Crystal	Symmetry	Theory	Remark	Result
Y (10-10)/phosphorene monolayer junction	-	ML-r²SCAN+rVV10 with HSE06 band edges	this method failed a lab check	Schottky barrier Φ_n 0.9 eV
Cs5TaO4F2	#38	ML-HSE06	-	predicted electronic band gap 5.1 eV